Estimates from a network trained on simulations for possibly hypothetical materials

BaCdTe2O8 (R-3m) / ML-r2SCAN+U / shear modulus μ 34 GPa
Ba2AgAu6Si (P-42m) / ML-r²SCAN / Drude plasma frequency 4.0 eV
Rb2LiPaTe4 (P2/c) / ML-r2SCAN+rVV10 / predicted band gap 1.1 eV
Ag (Fm-3m), dilute Os solute / ML-r²SCAN / impurity solution energy relative to its pure element 2.9 eV
LaCu2InO4 (P-3m1) / ML-r²SCAN / static k value 11
NiRuIr2 (P4/mmm), Ir and Ru on each other's sites, charge: 0 / ML-r²SCAN / total energy change on exchanging the positions of two nearby atoms 0.0 eV
P6222 NbSi2(0001) on Ibam Ba2ZnAs2(010) / ML-r2SCAN+rVV10 with HSE06 band edges (remark: this method failed a lab check) / n-type Schottky barrier height 0.2 eV
olivine iron germanium sulfide, 300 K / ML-r2SCAN+U / lattice thermal conductivity κ_pure of isotopically pure material 2.4 W m-1 K-1
Sc3FePd2 (P4/mmm) / ML-r²SCAN / Drude plasma frequency 4.9 eV
Ti2TaNb2O7(VO4)3 (P1) / ML-HSE06 / predicted band gap 3.2 eV
HgCd2Te3 (Cmc21), In on Cd's site / ML-HSE06 (remark: further charges may be stable) / charge-state transition level (+/0) referenced to the VBM 1.1 eV
cadmium oxide (P63mc), interstitial Cd, in the growth regime where the defect forms most readily / ML-r2SCAN with HSE06 band edges (remark: further charges may be stable) / formation energy with the Fermi level at midgap -0.6 eV
SrCa3Mg5Se5S4 (C2/m) / ML-HSE06 / predicted band gap 3.3 eV
ZnSe/InxGa1−xP (x = 0.75) heterojunction grown on InP(001) / ML-HSE06 with spin–orbit coupling (remark: this method failed a lab check) / ΔE_c (In0.75Ga0.25P relative to ZnSe) -0.2 eV
a-Mg0.67Al0.28Sc0.05O1.165 / an ML model of a learned potential / ρ_mass 3.0 g/cm^3
ZrMn6Ga6 (Immm), neutral Ga vacancy, Ga-rich regime / ML-r²SCAN / ΔE_f 2.0 eV
K4Ga5BiO13 (Cm), at 300 K / ML-r²SCAN / lattice thermal conductivity κ_pure of isotopically pure material 1.3 W m-1 K-1
Sc3Rh2Ga (P4/mmm) / ML-r²SCAN / predicted band gap 0.0 eV
a-La0.51Ga0.49O1.5 / ML-r2SCAN with HSE06's shift (remark: a learned potential made the glass; this method failed a lab check) / predicted Tauc gap 4.7 eV
MgZnTe2 (I-42d), Li-for-Mg substitution / ML-r2SCAN+rVV10 with HSE06 band edges (remark: further charges may be stable) / charge-state transition level (0/-) referenced to the VBM 0.3 eV
gold, single hafnium impurity atom / ML-r²SCAN / impurity solution energy relative to its pure element -1.8 eV
DyAlO3 (R-3c), Fe on Dy's site / ML-HSE06 (remark: further charges may be stable; 4f levels left out) / charge-state transition level (+/0) referenced to the VBM 0.5 eV
Rb4FeCrO8 (P21/m) / ML-HSE06 / ion-clamped dielectric constant 2.7
Y2Ni2O5 (I4/mmm), interstitial Y (Y_i) diffusion, ion charge: 2, path: the easiest / ML-r2SCAN+U on a learned potential's paths / migration barrier 2.4 eV
In0.25Ga0.75As0.3125P0.6875/Al0.5Ga0.5As0.875P0.125 heterojunction grown on GaAs(001) / ML-HSE06 with spin–orbit coupling (remark: this method failed a lab check) / ΔE_c (Al0.5Ga0.5As0.875P0.125 relative to In0.25Ga0.75As0.3125P0.6875) 0.2 eV
Cs2SnI4Cl2 (I4/mmm) / ML-HSE06 / predicted band gap 1.3 eV
NiBrCl (P21/c) / ML-r2SCAN+rVV10 / m_h 2.2 m_0
crystalline HfV on an amorphous ZrO2 substrate / ML-r²SCAN (remark: a learned potential made the glass) / unrelaxed W_sep 4.5 J m-2
Sc2CoFeO6 (R-3) / ML-r2SCAN+U / shear modulus μ 91 GPa
amorphous P80N12O8 at 2.291 g/cm³ / ML-r2SCAN+rVV10 (remark: a learned potential made the glass) / ΔE_form -0.2 eV atom⁻¹
ZnInAsSe (Pmn21), 300 K / ML-r2SCAN+rVV10 / lattice thermal conductivity κ_pure of isotopically pure material 10 W m-1 K-1
(111) Ca2SnSb3 surface (P-4m2) / ML-r2SCAN+rVV10 / work function φ 4.1 eV